- LiBa4B3N6 [Im-3m]: ML-r2SCAN meta-GGA optical dielectric constant calculated with r2SCAN 4.22
- Sr3In2P4 [#15], interstitial phosphorus (P_i): ML-HSE06 hybrid DFT (remark: further charges may be stable) (-/0) thermodynamic transition level above the valence band edge 0.75 eV
- hexagonal WN(0001) on orthorhombic perovskite BaPbO3(001): ML-r²SCAN+rVV10 (remark: this method failed a lab check) W_sep 4.98 J m⁻²
- Nb3Ni [Pm-3n], (221) surface: ML-RPBE RPBE ΔE_ads(*H) -0.87 eV
- orthorhombic BaAg2(011) on wurtzite-derived Zn2PN3(100), fit 2: ML-r²SCAN+rVV10 (remark: this method failed a lab check) W_sep 1.18 J m⁻²
- CdZn4O5 [I-4m2], V on Cd's site: ML-HSE06 hybrid DFT (remark: further charges may be stable) (0/+) thermodynamic transition level above the valence band edge 1.94 eV
- K2Ca6Si4O15 [#13], aluminum incorporated on the silicon sublattice (AlSi): ML-r²SCAN with HSE06 band edges (remark: further charges may be stable) (-/0) thermodynamic transition level above the valence band edge 1.22 eV
- LaGa0.75Sc0.25O3/NaSbO3 on SrTiO3(001): an ML model of a dielectric-dependent hybrid + spin-orbit coupling (remark: this method failed a lab check) valence band step from the second layer to the first layer 0.71 eV
- Ni3Si on F-terminated diamond(001): ML-r²SCAN with HSE06 band edges (remark: this method failed a lab check) n-type Schottky barrier height 1.62 eV
- holmium oxysulfide (Ho2O2S) [#164]: ML-HSE06 hybrid DFT (remark: 4f levels left out) estimated E_g 4.15 eV
- β-Al0.25In0.25Ga1.5O3/β-AlGaO3 heterojunction, pseudomorphic on β-Al1.25Ga0.75O3(010): an ML model of a dielectric-dependent hybrid + spin-orbit coupling (remark: this method failed a lab check) valence band step from the second layer to the first layer 0.09 eV
- Ti2NbNiPd2Pt6 [#1], (1-10) surface: ML-r2SCAN meta-GGA surface energy σ 2.08 J m⁻²
- amorphous B48Sc36Al16 oxide: ML-r²SCAN+rVV10 (remark: a learned potential made the glass) mass density (ρ) 2.89 g/cc
- Pd3B/c-BN(110) contact: ML-r2SCAN meta-GGA interface energy 3.82 J m⁻²
- amorphous Sr67Si33 oxide: an ML model of a learned potential mass density (ρ) 3.96 g/cc
- CuSc2TeO6 [#62]: ML-r²SCAN+rVV10 estimated E_g 0.93 eV
- Hg3ZnSn4As8 [#81], (100) surface: ML-r²SCAN+rVV10 surface energy σ 0.66 J m⁻²
- GaP0.0625As0.9375/In0.1875Al0.8125As0.9375P0.0625 heterojunction, pseudomorphic on GaP0.8125Sb0.1875(001): ML-HSE06 + spin-orbit coupling (remark: this method failed a lab check) valence band step from the second layer to the first layer 0.39 eV
- Mg2Ag5Pt3 [#15]: ML-r2SCAN meta-GGA E_form -0.29 eV/atom
- Bi6WO12 [#148], indium incorporated on the bismuth sublattice (InBi): ML-DD-RSH-CAM (remark: further charges may be stable) (-/0) thermodynamic transition level above the valence band edge 3.26 eV
- B7PbN3O7 [#9], (11-1) surface: ML-r2SCAN meta-GGA surface energy σ 0.93 J m⁻²
- MgAg2SnTeSe3 [#1]: ML-r²SCAN+rVV10 hole effective mass m_h* 0.69 mₑ
- Al0.125Ga0.875Sb/In0.0625Al0.875Ga0.0625Sb on InP(001): ML-HSE06 + spin-orbit coupling (remark: this method failed a lab check) conduction band step from the first layer to the second layer -0.09 eV
- lead(II) carbonate (PbCO3) [#160], (11-20) surface: ML-r²SCAN+rVV10 surface energy σ 0.55 J m⁻²